Properties predicted by machine learning for possibly hypothetical materials (not first-principles results):

According to ML-r2SCAN+rVV10, Br7Na3NdScTe in C2/c, #15 (remark: 4f levels left out) has a predicted Eg of 2.61 eV.

According to ML-DFT-r2SCAN, NiO28P30Si4 in R3m, #160 has a predicted Eg of 1.59 eV.

At the ML-DFT-r2SCAN level, Ba2NbO12Pt3 in C2, #5 shows a predicted Eg of 0.00 eV.

According to ML-DFT-r2SCAN, Cu2La3Mo4SiZn9 in Immm, #71 has a predicted Eg of 0.00 eV.